Estimated by a model fitted to DFT

formula; method; remark; work of separation W_sep [J m-2]
In(101) on HfSi2(111) (C49 structure); ML-predicted r2SCAN+rVV10; this method has passed no lab check, and failed one on pairs that react; 1.39
TaC(100) on a CsCuO(100) substrate; ML-predicted r2SCAN+rVV10; this method failed a lab check: work of separation; 1.05
Pm-3m ZrRu(100) on F-43m CuI(100); ML-predicted r2SCAN+rVV10; this method failed a lab check: work of separation; 1.88
ZrRu(100) on a Co2AlSi2(0001) substrate; ML-predicted r2SCAN+rVV10; -; 4.97
FePt(101) on a CoGa(111) substrate; ML-predicted r2SCAN+rVV10; -; 3.72
ZnSb(100) on a Si2N2O(110) substrate; ML-predicted r2SCAN+rVV10; -; 0.9
Mg2NF(001) on a KSmS2(10-14) substrate; ML-predicted r2SCAN+rVV10; -; 0.98
CaWO4(112) on a Ta2O5(110) substrate; ML-predicted r2SCAN+rVV10; -; 0.75
V3S(101) on an InP(110) substrate; ML-predicted r2SCAN+rVV10; this method failed a lab check: work of separation; 2.48
Ir(110) on a Th2N2Te(102) substrate; ML-predicted r2SCAN+rVV10; this method failed a lab check: work of separation; 2.26
FeRh(110) on a Pt(110) substrate; ML-predicted r2SCAN+rVV10; -; 4.57
NbO(100) on a K3As(0001) substrate; ML-predicted r2SCAN+rVV10; this method failed a lab check: work of separation; 0.93
Pnma Ru2Si(001) on Fm-3m YH2(111); ML-predicted r2SCAN+rVV10; -; 2.48
Pm-3m HoTl(100) on Ibam Ba2ZnBi2(010); ML-predicted r2SCAN+rVV10; this method failed a lab check: work of separation; 1.28
Ta(110) on W2B(101) (CuAl2 structure); ML-predicted r2SCAN+rVV10; this method has passed no lab check, and failed one on pairs that react; 5.8
Ir(001) on Sr2TiO4(001) (K2NiF4 structure); ML-predicted r2SCAN+rVV10; this method failed a lab check: a work of adhesion's change between two substrates; 1.34
SrZn2P2(0001) on an OsSi(100) substrate; ML-predicted r2SCAN+rVV10; -; 2.3
WC(11-20) on a Bi2MgO6(101) substrate; ML-predicted r2SCAN+rVV10; this method failed a lab check: work of separation; 5.71
I4/mmm In(110) on C2/c BiO2(11-1); ML-predicted r2SCAN+rVV10; this method failed a lab check: work of separation; 2.49
Pt3Te4(0001) on a Sr4P2O(110) substrate; ML-predicted r2SCAN+rVV10; this method failed a lab check: work of separation; 0.6
CaF2(110) on a NaMgF3(001) substrate; ML-predicted r2SCAN+rVV10; -; 0.75
Fm-3m PmPo(100) on Fm-3m Al(111); ML-predicted r2SCAN+rVV10; -; 1.16
I4/mmm Mn2Au(001) on I4/mmm NbGa3(112); ML-predicted r2SCAN+rVV10; -; 2.91
P63/mmc Ru(10-11) on P63/mmc Zr(10-10); ML-predicted r2SCAN+rVV10; -; 5.22
TaMoN(001) on a TiTc(100) substrate; ML-predicted r2SCAN+rVV10; -; 5.03
HfPdSn(110) on a MgH2(110) substrate; ML-predicted r2SCAN+rVV10; -; 1.63
Ni(111) on a TiSi2(111) (Fddd) substrate; ML-predicted r2SCAN+rVV10; -; 3.62
SrRuO3(010) on a GaP(100) substrate; ML-predicted r2SCAN+rVV10; this method failed a lab check: work of separation; 2.04
TiAl3(001) on a Rh2P(110) substrate; ML-predicted r2SCAN+rVV10; -; 3.83
P4/mmm SrNb4O6(001) on Fm-3m HoAs(100); ML-predicted r2SCAN+rVV10; -; 1.64
Mg2Sn(110) on a CaMoO4(112) substrate; ML-predicted r2SCAN+rVV10; -; 0.8
Be(0001) on a Cs2Se3(110) substrate; ML-predicted r2SCAN+rVV10; this method failed a lab check: work of separation; 0.81